Estimates for ideal, clean interfaces

surrogate r2SCAN+rVV10 run on trigonal TiSe₂(0001) deposited on hexagonal TaB₂(101̄2) finished: W_sep = 1.52 J/m^2
surrogate r2SCAN+rVV10 run on L12 ThRh₃(100) deposited on rhombohedral CuAlO₂(011̄2) (remark: this method failed a lab check: work of separation) finished: W_sep = 1.6 J/m^2
surrogate r2SCAN+rVV10 run on P6/mmm LaZn5(11-21) on Pbcn Mo2C(111) finished: W_sep = 3.34 J/m^2
surrogate r2SCAN+rVV10 run on L12 ScRh₃(100) deposited on rhombohedral Ti₅Al₂C₃(0001) finished: W_sep = 5.89 J/m^2